Estimated by a model fitted to DFT

* tantalum(110) on top of tin dioxide (101) (rutile structure): ML-r²SCAN+rVV10 (remark: this method failed a lab check: a work of adhesion's change between two substrates) work of separation 5 J/m²